Predictions of a model fitted to DFT for possibly hypothetical materials.

Formula	Space group	Theory	ρλ along the most favorable axis [×10⁻¹⁶ Ω m²]
Rh6Cd5Cr	#71	ML-r2SCAN	13
Ga3Cu2Ca4	#12	ML-r2SCAN	17
IrNiMn2Sb2	#160	ML-r2SCAN	17
Zn5Ga2Al5	#12	ML-r2SCAN	8
Sm5Er5Se14	C2/m	ML-r²SCAN+rVV10	35
La5ZnBRhC4	#65	ML-r2SCAN	22
ZnCuPd	#6	ML-r2SCAN	8
Bi4Co24Al4Ca3N14	#44	ML-r2SCAN	33